Estimates, from a fitted model

# ML-estimated band gap [electronvolts]; ML-estimated high-frequency dielectric constant; ML-estimated formation energy [eV/atom]
KErZnTe3 (Cmcm) = 1.76, 6.6, -1.20
KDy5O8 = 5.23, 3.74, -3.66
CuSrTe3Y = 1.38, 8.0, -1.37
In1.9Cu0.27Se2.73 = 1.19, 7.3, -0.59
CdNaPS4 = 3.18, 4.60, -0.77
Fe2S3Sn = 0.44, 16.0, -0.51
AsOP0.03Sm0.97Zn = 1.90, 9.2, -1.97
LaS2Tl = 2.46, 6.5, -1.71
Dy6Ga3InS16Zn = 2.69, 5.9, -1.69
CaTa1.6Nb2.4O11 = 3.75, 4.77, -3.08
AgScTe2 = 0.79, 11.2, -0.92
RbScSe2 = 2.40, 5.6, -1.82
Sr2Fe0.97Mn0.03MoO6 = 0.54, 6.0, -2.55
In0.8Al0.2N = 1.63, 6.0, -0.38
HfS1.8Se1.2 = 1.57, 7.8, -1.41
VK4Cl6 = 3.39, 2.46, -2.08